Machine-learning estimates, not calculations

NaBr(100) deposited on PbS(110) by ML-r2SCAN+rVV10 -> work of separation W$_{sep}$ 0.36 J m-2